Ca6Bi2SbAs [P21/c] by ML-r²SCAN+rVV10 → hole mass 1.15 m_e
triclinic Na₄Bi₂O₅ [P1̄] by ML-DFT-r2SCAN → hole mass 3.8 m_e
orthorhombic TiIBr₂ [Amm2] by ML-r²SCAN+rVV10 → hole mass 3.3 m_e
monoclinic Sr(NO₃)F [C2] by ML-DFT-r2SCAN → hole mass 8.2 m_e
monoclinic BaCuGe₂As₃ [P2₁/m] by ML-DFT-r2SCAN → hole mass 0.51 m_e
orthorhombic CaCdNi₂F₈ [Amm2] by ML-r²SCAN+U+rVV10 → hole mass 8.0 m_e
orthorhombic Cu₂GeSiO₂N₂ [Pmn2₁] by an ML model of a calculation of effective masses (r²SCAN on HSE06's structure, without spin-orbit coupling) → mean hole mass 1.78 mₑ
hexagonal Ba₂Sn₃O₈ [P6₃mc] by ML-DFT-r2SCAN → hole mass 7.1 m_e
monoclinic Sr₅S₃O₁₄ [Cc] by ML-DFT-r2SCAN → hole mass 20.4 m_e
orthorhombic NaHgBr₃ [Pnma] by ML-r²SCAN+rVV10 → hole mass 2.35 m_e
orthorhombic Li₂MgCl₄ [Imma] by ML-r²SCAN+rVV10, averaged at 300 K → mean hole mass 2.62 mₑ
CaNiMoO(PO4)2 [Pnma] by ML-DFT-r2SCAN → hole mass 4.7 m_e